Estimates for ideal, clean interfaces

crystal  theory  work of separation [J/m²]
orthorhombic HfTe₅(010)/rock-salt InTe(111)  estimated r2SCAN+rVV10  0.33
cubic TmAu(110)/pyrite-type PdAs₂(100)  estimated r2SCAN+rVV10  2.41
Pna21 ZnSiN2(100) on Pnnm RuSb2(010)  estimated r2SCAN+rVV10  1.46
C15 YPt₂(110)/pyrite CoS₂(100)  estimated r2SCAN+rVV10  2.27